Machine-learning estimates for materials that may not exist (not simulated directly)

melt-quenched amorphous 57SiO2·43HfO2 | ML-r2SCAN+rVV10 (remark: a learned potential made the glass) | Young's modulus of elasticity 83 GPa
amorphous Sn82Ga13Ta5 oxide | ML-r2SCAN+rVV10 (remark: a learned potential made the glass) | Young's modulus of elasticity 128 GPa